Surrogate-model predictions

{"formula": "Pm-3m SmRh(110) on Fm-3m NaCl(100)", "xc": "ML-estimated r2SCAN+rVV10", "remark": "this method failed a lab check: work of separation", "interfacial work of separation [J/m^2]": 0.5}
{"formula": "Pnnm NiSb2(010) on Cmcm NbB(001)", "xc": "ML-estimated r2SCAN+rVV10", "interfacial work of separation [J/m^2]": 2.3}
{"formula": "YbSi2(11-21) [P6/mmm] on top of YGa2(0001) [P6/mmm]", "xc": "ML-estimated r2SCAN+rVV10", "interfacial work of separation [J/m^2]": 2.4}
{"formula": "W(110) [Im-3m] on top of YB12(110) [Fm-3m]", "xc": "ML-estimated r2SCAN+rVV10", "interfacial work of separation [J/m^2]": 5.2}
{"formula": "Pt(111) [Fm-3m] on top of PbF2(110) [Fm-3m]", "xc": "ML-estimated r2SCAN+rVV10", "remark": "this method failed a lab check: work of separation", "interfacial work of separation [J/m^2]": 0.6}
{"formula": "TiTe2(0001) [P-3m1] on top of Ag3AsS4(010) [Pmn21]", "xc": "ML-estimated r2SCAN+rVV10", "remark": "this method failed a lab check: work of separation", "interfacial work of separation [J/m^2]": 0.3}
{"formula": "Cs2HgO2(110) [I4/mmm] on top of Sr3As4(010) [Fdd2]", "xc": "ML-estimated r2SCAN+rVV10", "interfacial work of separation [J/m^2]": 0.8}
{"formula": "P42/mnm GeO2(100) on Ama2 Sr2SnS4(100)", "xc": "ML-estimated r2SCAN+rVV10", "interfacial work of separation [J/m^2]": 0.3}
{"formula": "Ca(100) [Fm-3m] on top of Ti3InN(100) [Pm-3m]", "xc": "ML-estimated r2SCAN+rVV10", "interfacial work of separation [J/m^2]": 1.4}
{"formula": "R3m CsGeI3(11-20) on Fmmm Rb2P3(111)", "xc": "ML-estimated r2SCAN+rVV10", "interfacial work of separation [J/m^2]": 0.4}
{"formula": "PmPo(100) [Fm-3m] on top of ScBO3(10-14) [R-3c]", "xc": "ML-estimated r2SCAN+rVV10", "remark": "this method failed a lab check: work of separation", "interfacial work of separation [J/m^2]": 0.7}
{"formula": "CuAl(10-1) [C2/m] on top of TbVO4(110) [I41/amd]", "xc": "ML-estimated r2SCAN+rVV10", "remark": "this method failed a lab check: work of separation", "interfacial work of separation [J/m^2]": 1.4}